Formula  Symmetry  Method  Electron effective mass [m_e]
Ag2CdZr2Ba3GeS11  No. 7  ML-r²SCAN  1.14
CaZnS2O8  No. 147  ML-r²SCAN  0.56